- Co₂O(AsO₄) [P3̄1m, #162], (112̄4) face, from the bulk band edges: ML-HSE ionization energy 7.34 eV
- ordered Ge₀.₅Si₀.₅O₂ [F4̄3m, #216], (110) face, from the bulk band edges: ML-HSE ionization energy 10.73 eV
- HfThZrZn₃N₆ [C2/m, #12], (100) face, from the bulk band edges: ML-r²SCAN ionization energy 4.23 eV
- AgCd2AlS4 [Pmn21], (110) surface, from the bulk band edges: ML-HSE ionization energy 6.63 eV